Estimates from a network trained on simulations (not first-principles results).

We ran ML-r2SCAN meta-GGA on a film of Ta₃Sb on a-Al₂O₃ (remark: a learned potential made the glass; this method failed a lab check) and found that its metal gate effective work function is 4.30 eV. We ran ML-r2SCAN meta-GGA on a film of Cr₃W on a-SiO₂ (remark: a learned potential made the glass; this method failed a lab check) and found that its metal gate effective work function is 4.04 eV. We ran ML-r2SCAN meta-GGA on a film of Zr₃Si on a-SiO₂ (remark: a learned potential made the glass; this method failed a lab check) and found that its metal gate effective work function is 3.70 eV. We ran ML-r2SCAN meta-GGA on a film of crystalline OsW on a-Al₂O₃ (remark: a learned potential made the glass; this method failed a lab check) and found that its metal gate effective work function is 4.67 eV.